{"compound": "C₁₃H₉FN₂O₄", "space_group": "P2₁", "method": "ML-r2SCAN+rVV10", "modulus of rigidity (G) [GPa]": 5.9}
{"compound": "amorphous Al30Ta28Te23S19 oxide", "method": "ML-r2SCAN+rVV10", "remark": "a learned potential made the glass", "material density [g/cm³]": 4.97}
{"compound": "Cu3Au(111) on TiO2-ended SrTiO3(001) (cubic perovskite structure)", "method": "ML-r2SCAN+rVV10", "remark": "this method failed a lab check", "work of separation (WoS) [J/m2]": 1.03}
{"compound": "SnAs₄Te₇", "space_group": "P3̄m1", "method": "ML-r2SCAN+rVV10", "effective hole mass [m_e]": 0.202}
{"compound": "I41/a ZrGeO4(112) on R-3m NaInSe2(10-11), fit 2", "method": "ML-r2SCAN+rVV10", "remark": "this method failed a lab check", "work of interfacial separation [J/m2]": 0.77}
{"compound": "β-In0.25Ga1.75O3/β-Al1.25Ga0.75O3 on β-Al0.75In0.5Ga0.75O3(010)", "method": "an ML model of a dielectric-dependent hybrid+SOC", "remark": "this method failed a lab check", "conduction band offset E_c(β-Al₁.₂₅Ga₀.₇₅O₃) − E_c(β-In₀.₂₅Ga₁.₇₅O₃) [eV]": 1.40}
{"compound": "amorphous Al60Ta20Sc10Si10 oxide", "method": "ML-r2SCAN", "remark": "a learned potential made the glass", "ΔE_f [eV/atom]": -3.12}
{"compound": "intermetallic Co₆Ir", "space_group": "P6₃/m", "system": "(123̄0) surface plane", "method": "ML-RPBE", "RPBE adsorption energy of S [eV]": -1.89}